Machine-learning estimates, not calculations

Within ML-estimated r²SCAN+rVV10, Fm-3m SrF2(111) on Fm-3m Rb2SnCl6(111) is found to have a W_sep of 0.32 J/m².
Within ML-estimated r²SCAN+rVV10, the Sc2C(01-11)/PbI2(0001) interface (remark: this method failed a lab check: work of separation) is found to have a W_sep of 1 J/m².
Within ML-estimated r²SCAN+rVV10, the Y3Ge5(011)/ZrH2(101) interface is found to have a W_sep of 1.97 J/m².
the Cu6Sn5(100)/Pd3B(110) interface was studied in ML-estimated r²SCAN+rVV10, where its W_sep equals 2.6 J/m².